Rough figures, taken from calculations and perturbed at random

Within approximate HSE06, Be in place of one In atom next to a H_i interstitial in cubic InP (F-43m) is found to have a pair binding energy at total charge 0 of 0.83 eV.

Within approximate HSE06, Ge on Si's site next to interstitial H in alpha-quartz SiO2 (P3221) is found to have a stabilization energy of the pair in Ge_Si(0) + H_i(+1) → Ge_Si–H_i(+1) of 0.01 eV.

The -3 state of B-site In with an adjacent B vacancy in BN (zinc-blende) was studied in approximate HSE06, where its migration barrier (in all three dimensions) equals 3.24 eV.

A nearest-neighbor pair of calcium at a hafnium site and calcium on the hafnium site in monoclinic HfO2 was studied in approximate HSE06 (remark: the host may rearrange around Ca_Hf–Ca_Hf(0); the host may rearrange around Ca_Hf(0)), where its charge-conserving binding energy for Ca_Hf(0) + Ca_Hf(0) → Ca_Hf–Ca_Hf(0) equals 0.84 eV.

The first-neighbour pair formed by one H atom in an interstitial position and substitutional S on the P site in 3C-GaP was studied in approximate HSE06, where its binding energy with pair and constituents neutral equals 1.93 eV.

Within approximate r2SCAN, interstitially diffusing B in the +3 charge state in SiC (3C) is found to have a migration energy (in all three dimensions) of 2.85 eV.

Within approximate HSE06, the Si vacancy beside a V_Si vacancy in silicon (remark: at or just beyond a band edge in HSE06) is found to have a location of ε(+2/+1) above the valence band edge of -0.27 eV.

The 1NN complex of S on the O sublattice with Mg occupying one Zn site in wurtzite ZnO (P63mc) was studied in approximate HSE06 (remark: the host may rearrange around S_O(+2)), where its binding energy of the +2 complex equals -0.33 eV.

Within approximate HSE06, the V_Hf-V_O complex in hafnon (HfSiO4) (remark: the host may rearrange around v_Hf–v_O(+3); v_Hf–v_O(+3) may not be converged; the host may rearrange around v_Hf(+1)) is found to have a binding energy of the complex formed via v_Hf(+1) + v_O(+2) → v_Hf–v_O(+3) of 0.94 eV.

Within approximate HSE06, the nearest-neighbour configuration of As on the N sublattice and Mn at a site normally held by Ga in wurtzite GaN is found to have a depth of the +2/+1 level below the CBM of 3.01 eV.

The +2 state of mobile interstitial Zn in WSe2 (bulk 2H) was studied in approximate HSE06, where its migration barrier (within the (0 0 1) plane) equals 1.1 eV.

Within approximate HSE06, substitutional Mg on the Al sublattice paired with Si on the Al site in rhombohedral perovskite LaAlO3 is found to have a binding energy of the pair in charge state 0 of 0.59 eV.